Note: every value here is a machine-learned estimate of the named method's result; none was calculated or measured. Some random noise has been added.

System: one Pt atom in an interstitial position at the Si(110) face beneath a layer of SrSi (relaxed from COD 1538529) (remark: an idealized interface); functional: ML-estimated r2SCAN; interface segregation energy (lowest-energy interface site minus semiconductor bulk site): -2.82 eV.
For a system consisting of an interstitial Pd atom trapped by a monovacancy with one Se substituted in its first shell in silicon, the ML-estimated HSE06 attachment energy (one extra neutral interstitial joining a neutral cluster, positive if bound) is 3.7 eV.
With exchange and correlation described by ML-estimated HSE06, the neutral-state binding energy for a pair of adjacent defects in In2O3 comprising an extra Mo atom between lattice sites and the H_O substitutional defect is about 0.7 eV.
Density functional theory with ML-estimated HSE06 puts the neutral-pair binding energy (positive when the pair is more stable than its separate neutral parts) for an interstitial W atom paired with W at an interstitial site at nearest-neighbour distance in SiGe, ordered as zinc blende (the real alloy is random) at about 1.01 eV.
Checked the ML-estimated r2SCAN segregation energy (minimum dopant energy over interface sites minus its energy within the semiconductor) for Mo at an interstitial site placed at the LaSi-on-SiGe(001) interface (remark: an idealized interface) and got -0.64 eV.
We consider a dopant-vacancy complex of composition GaSV in Si (Fd-3m), for which the ML-estimated HSE06 total neutral-cluster binding energy is about 4.3 eV.
